Q: What does ML-r2SCAN+rVV10 with HSE06 band edges give for Al(111) on PtS<sub>2</sub>(0001) (remark: this method failed a lab check)?
A: The Schottky barrier to the conduction band is 0.5 eV.

Q: What does ML-r2SCAN+rVV10 with HSE06 band edges give for ThN(100) on BiGaO<sub>3</sub>(100), coincidence cell 2 (remark: this method failed a lab check)?
A: The Schottky barrier to the conduction band is 0.3 eV.

Q: What does ML-r2SCAN+rVV10 with HSE06 band edges give for Hf<sub>3</sub>Ge(100) on CaS(100) (remark: this method failed a lab check)?
A: The Schottky barrier to the conduction band is 0.4 eV.

Q: What does ML-r2SCAN+rVV10 with HSE06 band edges give for Ag<sub>3</sub>Sn(001) on trigonal SiO<sub>2</sub>(01-11) (remark: this method failed a lab check)?
A: The Schottky barrier to the conduction band is 3.7 eV.

Q: What does ML-r2SCAN+rVV10 with HSE06 band edges give for Hf<sub>3</sub>AlN(001) on SnSb<sub>2</sub>Te<sub>4</sub>(0001) (remark: this method failed a lab check)?
A: The Schottky barrier to the conduction band is -0.1 eV.

Q: What does ML-r2SCAN+rVV10 with HSE06 band edges give for NbGa<sub>3</sub>(001) on Sb<sub>2</sub>Se<sub>3</sub>(100) (remark: this method failed a lab check)?
A: The Schottky barrier to the conduction band is 0.4 eV.

Task: estimate the ML-r2SCAN+rVV10 with HSE06 band edges result for PdCoO<sub>2</sub>(0001) on RbIO<sub>3</sub>(11-20) (remark: this method failed a lab check).
Answer: Schottky barrier to the conduction band 1.1 eV

Task: estimate the ML-r2SCAN+rVV10 with HSE06 band edges result for AuZn(110) on ZnSnP<sub>2</sub>(110) (remark: this method failed a lab check).
Answer: Schottky barrier to the conduction band 0.9 eV

Q: What does ML-r2SCAN+rVV10 with HSE06 band edges give for Pnma TiSi(001) on I4/mmm Ba2HfS4(001), fit 2 (remark: this method failed a lab check)?
A: The Schottky barrier to the conduction band is -0.6 eV.

Q: What does ML-r2SCAN+rVV10 with HSE06 band edges give for cubic Cs₂PtCl₆ (100) with a hexagonal C (0001) overlayer (remark: this method failed a lab check)?
A: The Schottky barrier to the conduction band is 1.3 eV.

Task: estimate the ML-r2SCAN+rVV10 with HSE06 band edges result for Sb<sub>2</sub>Te(0001) on ZnSiAs<sub>2</sub>(110) (remark: this method failed a lab check).
Answer: Schottky barrier to the conduction band 1.1 eV

Q: What does ML-r2SCAN+rVV10 with HSE06 band edges give for ScNi<sub>2</sub>(111) on AlGaAs<sub>2</sub>(001) [zincblende (100)] (remark: this method failed a lab check)?
A: The Schottky barrier to the conduction band is 0.9 eV.

Q: What does ML-r2SCAN+rVV10 with HSE06 band edges give for LaMg<sub>2</sub>(111) on ZnSnP<sub>2</sub>(110) (remark: this method failed a lab check)?
A: The Schottky barrier to the conduction band is 0.7 eV.

Q: What does ML-r2SCAN+rVV10 with HSE06 band edges give for Ti<sub>2</sub>GaC(0001) on Ca<sub>4</sub>Sb<sub>2</sub>O(001) (remark: this method failed a lab check)?
A: The Schottky barrier to the conduction band is -0.2 eV.

Q: What does ML-r2SCAN+rVV10 with HSE06 band edges give for PtCoO<sub>2</sub>(0001) on hexagonal MoTe<sub>2</sub>(0001) (remark: this method failed a lab check)?
A: The Schottky barrier to the conduction band is 0.4 eV.

Q: What does ML-r2SCAN+rVV10 with HSE06 band edges give for AcH<sub>2</sub>(111) on InSe(0001) [P6<sub>3</sub>/mmc] (remark: this method failed a lab check)?
A: The Schottky barrier to the conduction band is 0.3 eV.

Task: estimate the ML-r2SCAN+rVV10 with HSE06 band edges result for P4/mmm MnPt(110) on F-43m BAs(111)A, fit 3 (remark: this method failed a lab check).
Answer: Schottky barrier to the conduction band 1.3 eV

Task: estimate the ML-r2SCAN+rVV10 with HSE06 band edges result for MnIr(110) on SnO<sub>2</sub>(100) (remark: this method failed a lab check).
Answer: Schottky barrier to the conduction band 0.0 eV

Task: estimate the ML-r2SCAN+rVV10 with HSE06 band edges result for TiSb<sub>2</sub>(110) on AlP(110) (remark: this method failed a lab check).
Answer: Schottky barrier to the conduction band 0.7 eV

Q: What does ML-r2SCAN+rVV10 with HSE06 band edges give for RuB<sub>2</sub>(001) on BaPdS<sub>2</sub>(110) (remark: this method failed a lab check)?
A: The Schottky barrier to the conduction band is 0.0 eV.

Task: estimate the ML-r2SCAN+rVV10 with HSE06 band edges result for Ti<sub>2</sub>AlC(0001) on NaF(100), coincidence cell 2 (remark: this method failed a lab check).
Answer: Schottky barrier to the conduction band 1.6 eV

Q: What does ML-r2SCAN+rVV10 with HSE06 band edges give for FePt(001) on hexagonal CdSe(10-10) (remark: this method failed a lab check)?
A: The Schottky barrier to the conduction band is 0.0 eV.

Q: What does ML-r2SCAN+rVV10 with HSE06 band edges give for Pm-3n Nb3Sn(111) on Cmm2 V2MoO8(010) (remark: this method failed a lab check)?
A: The Schottky barrier to the conduction band is -0.2 eV.

Task: estimate the ML-r2SCAN+rVV10 with HSE06 band edges result for MoP(0001) on monoclinic ZrO<sub>2</sub>(11-1) (remark: this method failed a lab check).
Answer: Schottky barrier to the conduction band 1.3 eV